# Learned estimates of DFT results for real and hypothetical materials (not calculations)

Fe3Mo4 (110) [I4/mmm] by ML-r2SCAN -> workfunction 4.66 eV
glassy Ge81As17Si2 by ML-r2SCAN+rVV10 (remark: a learned potential made the glass) -> formation energy E_f 0.15 eV/atom
LaPt5Fe7 (100) [Imm2] by ML-RPBE -> RPBE adsorption energy of C 2.13 eV
film of Pt5Se4(001) on AgCd2GaS4(100) by ML-r2SCAN+rVV10 (remark: this method failed a lab check) -> separation work 0.67 J/m^2
CaLiAcO3 [P21/m], Ca on Ac's site by ML-HSE06 (remark: further charges may be stable) -> (0/-) level relative to the valence band maximum 0.56 eV
Mn8ZnPd3W4 (010) [Pm] by ML-r2SCAN -> workfunction 4.53 eV
TaAl3/Si(001) interface, with O segregation by ML-r2SCAN with HSE06 band edges (remark: this method failed a lab check) -> electron injection barrier 0.38 eV
Y16Ni7GaO24F16 [C2/c] by ML-r2SCAN+U -> predicted energy band gap 1.28 eV
HfTa(AsO4)3 [P-1] by ML-r2SCAN -> modulus of rigidity 37.8 GPa
lithium metaniobate [R-3] by ML-r2SCANh -> predicted energy band gap 5.29 eV
MgCdHg2Te4 [I-42m] by ML-r2SCAN+rVV10, quasi-harmonic to first order -> r²SCAN orientation-averaged coefficient of linear thermal expansion at room temperature 4.5 10⁻⁶/K
CaHfO3/BiAlO3 interface, (001) orientation, at the in-plane lattice constant of SrTiO3 by an ML model of a dielectric-dependent hybrid + spin-orbit coupling (remark: this method failed a lab check) -> valence band offset ΔE_v (positive if lower in BiAlO3) -0.92 eV